crystal & symmetry & system & theory & remark & result \\
\hline
Zn(dca)2 & #62 & neutral nitrogen vacancy, N-rich & ML-DFT-r2SCAN & - & defect formation energy 1.97 eV \\
glassy Si$_{0.52}$Y$_{0.34}$Ti$_{0.14}$O$_{0.97}$N$_{0.57}$ & - & - & an ML model of a learned potential & - & mass density ρ$_{m}$ 3.83 g/cc \\
ordered K$_{2}$CuSb$_{0.5}$As$_{0.5}$ & #38 & arsenic vacancy & ML-r2SCAN with HSE06 band edges & further charges may be stable & ε(+/0) − E$_{v}$ 1.49 eV \\
Bi$_{2}$MoO$_{6}$ (110) contacted by A15 tungsten (100) & - & - & ML-r2SCAN+rVV10 with HSE06 band edges & this method failed a lab check & barrier height Φ$_{Bn}$ 0.14 eV \\
zinc pyrosulfate & #2 & (01$\bar{1}$)-oriented surface & ML-DFT-r2SCAN & - & ionization potential (IP) 8.87 eV \\
Na7SrTe21IrO45 & P1 & - & ML-DFT-r2SCAN & - & E$_{f}$ -1.22 eV/atom \\
amorphous Si80B11Al9 oxynitride with 19% N & - & - & ML-r2SCAN+rVV10 & a learned potential made the glass & material density 2.36 g/cc \\
glassy Hf$_{0.74}$Ti$_{0.26}$O$_{1.58}$N$_{0.28}$ & - & - & ML-r2SCAN+rVV10 & a learned potential made the glass & ΔE$_{f}$ -3.32 eV/atom \\
AgLa$_{2}$C & #63 & - & ML-DFT-r2SCAN & - & G-modulus 22.8 GPa \\
FeNi (001) with an indium (101) overlayer & - & - & ML-r2SCAN+rVV10 & this method failed a lab check & work of separation 2.83 J m⁻² \\
Mo$_{3}$Fe$_{5}$Ra$_{6}$O$_{20}$ & #1 & - & ML-r2SCAN+U & - & bulk modulus 124 GPa \\
CsPb2BSe4 & R3 & - & ML-r2SCAN+rVV10 & - & E$_{f}$ -0.65 eV/atom \\
ThMn12Co4Ge5Pt & P4/mmm & (001) surface & ML-DFT-r2SCAN & - & surface formation energy 1.54 J m⁻² \\
BeCu$_{2}$SiS$_{4}$ & #121 & boron atom occupying a silicon lattice site & ML-r2SCAN with HSE06 band edges & further charges may be stable & ε(0/−) − E$_{v}$ 0.26 eV \\
Hf$_{3}$Ni gate electrode on hafnium oxide & - & - & ML-DFT-r2SCAN & a learned potential made the glass; this method failed a lab check & EWF 3.48 eV \\
Ga$_{5}$Ir$_{3}$Ac$_{2}$ & #72 & Ac and Ir on each other's sites, charge: 0 & ML-DFT-r2SCAN & - & antisite pair formation energy (nearby sites) 4.07 eV \\
Hf$_{4}$RhNa$_{4}$O$_{6}$ & #10 & - & ML-DFT-r2SCAN & - & G-modulus 56 GPa \\
SrY2Cu2O6 & I4/mmm & neutral Y vacancy, Y-rich & ML-DFT-r2SCAN & - & defect formation energy 11.22 eV \\
Co4Pb3Se & Pmmn & (001) surface & ML-RPBE & - & ΔE_OH* (RPBE) 0.47 eV \\
glassy Al$_{2}$O$_{3}$–La$_{2}$O$_{3}$–SiO$_{2}$ (49.1 mol% Al$_{2}$O$_{3}$, 32.7 mol% La$_{2}$O$_{3}$, 18.2 mol% SiO$_{2}$) & - & - & an ML model of a learned potential & - & mass density ρ$_{m}$ 4.29 g/cc \\
Ge$_{0.78125}$Si$_{0.21875}$/Ge$_{0.6875}$Si$_{0.3125}$ heterostructure on Si$_{0.5}$Ge$_{0.5}$(001) & - & - & ML-HSE06 + spin-orbit coupling & this method failed a lab check & ΔE$_{v}$ (first layer relative to the second layer) 0.10 eV \\
monolayer HfSe2 on Tl(10-10) & - & - & ML-r2SCAN+rVV10 & - & rigid work of separation 0.48 J m⁻² \\
Y2Te3 & Fddd & (101) surface & ML-DFT-r2SCAN & - & ionization potential (IP) 5.24 eV \\
MoVAlO$_{7}$ & #2 & - & ML-r2SCAN+U & - & bulk modulus 69 GPa \\